MgZnGeO4 (P4122, #91), hydrogen at an interstitial site
functional: an ML model of the study of a defect (r²SCAN, against HSE06's band edges)
remark: further charges may be stable
defect formation energy for a midgap Fermi level, minimized over the allowed atomic chemical potentials: 0.64 eV

beta-LaS2, bismuth substituting for sulfur, growth conditions most conducive to defect formation
functional: ML-r²SCAN with HSE06 band edges
remark: further charges may be stable
defect formation energy with EF halfway between the VBM and CBM: 1.75 eV

CaZrS3 (Pnma, #62), fluorine substituting for sulfur, growth conditions most conducive to defect formation
functional: ML-r²SCAN with HSE06 band edges
remark: further charges may be stable
defect formation energy with EF halfway between the VBM and CBM: 0.18 eV

Al5Si3N (P63mc, #186), phosphorus substituting for silicon, growth conditions most conducive to defect formation
functional: ML-r²SCAN with HSE06 band edges
remark: further charges may be stable
defect formation energy with EF halfway between the VBM and CBM: 0.38 eV